Surrogate-model predictions for known or invented materials

formula & functional & remark & result \\
\hline
Si$_{0.09375}$Ge$_{0.90625}$/ZnS$_{0.4375}$Te$_{0.5625}$ heterostructure, coherently strained to (001)-oriented AlAs$_{0.9375}$P$_{0.0625}$ & ML-HSE06 with spin–orbit coupling & this method failed a lab check & VBO (Si$_{0.09375}$Ge$_{0.90625}$ relative to ZnS$_{0.4375}$Te$_{0.5625}$) 0.87 eV \\
InAs/Mg$_{0.0625}$Zn$_{0.9375}$O heterostructure, coherently strained to (10$\bar{1}$0)-oriented Al$_{0.125}$Ga$_{0.875}$N & ML-HSE06 with spin–orbit coupling & this method failed a lab check & VBO (InAs relative to Mg$_{0.0625}$Zn$_{0.9375}$O) 1.26 eV \\
In$_{0.6875}$Al$_{0.3125}$P/GaAs$_{0.75}$P$_{0.25}$ heterostructure, coherently strained to (001)-oriented InAs & ML-HSE06 with spin–orbit coupling & this method failed a lab check & VBO (In$_{0.6875}$Al$_{0.3125}$P relative to GaAs$_{0.75}$P$_{0.25}$) -0.57 eV \\
ZnSe/AlAs$_{0.8125}$Sb$_{0.1875}$ heterostructure, coherently strained to (001)-oriented Si & ML-HSE06 with spin–orbit coupling & this method failed a lab check & VBO (ZnSe relative to AlAs$_{0.8125}$Sb$_{0.1875}$) -0.89 eV \\
GaP0.625Sb0.375/In0.4375Al0.5625As on InP(001) & ML-HSE06 with spin–orbit coupling & this method failed a lab check & VBO (GaP$_{0.625}$Sb$_{0.375}$ relative to In$_{0.4375}$Al$_{0.5625}$As) 0.61 eV \\
In$_{0.625}$Al$_{0.1875}$Ga$_{0.1875}$As/GaSb heterostructure, coherently strained to (001)-oriented InP & ML-HSE06 with spin–orbit coupling & this method failed a lab check & VBO (In$_{0.625}$Al$_{0.1875}$Ga$_{0.1875}$As relative to GaSb) -0.93 eV \\
In$_{0.75}$Ga$_{0.25}$As$_{0.625}$Sb$_{0.375}$/Hg$_{0.3125}$Mg$_{0.6875}$Se heterostructure, coherently strained to (001)-oriented InP & ML-HSE06 with spin–orbit coupling & this method failed a lab check & VBO (In$_{0.75}$Ga$_{0.25}$As$_{0.625}$Sb$_{0.375}$ relative to Hg$_{0.3125}$Mg$_{0.6875}$Se) 1.54 eV \\
In$_{0.1875}$Al$_{0.8125}$As$_{0.5}$P$_{0.5}$/In$_{0.5625}$Al$_{0.0625}$Ga$_{0.375}$P heterostructure, coherently strained to (001)-oriented GaAs & ML-HSE06 with spin–orbit coupling & this method failed a lab check & VBO (In$_{0.1875}$Al$_{0.8125}$As$_{0.5}$P$_{0.5}$ relative to In$_{0.5625}$Al$_{0.0625}$Ga$_{0.375}$P) -0.15 eV \\